rhombohedral Rb<sub>2</sub>BaRh<sub>3</sub>F<sub>12</sub> (R-3m) / ML-HSE06 / predicted band-gap energy 0.00 eV
hexagonal La<sub>2</sub>O<sub>2</sub>Se (P6<sub>3</sub>/mmc), Se and La on each other's sites, charge: 0 / ML-r²SCAN / site-exchange energy for two neighboring atoms 9.53 eV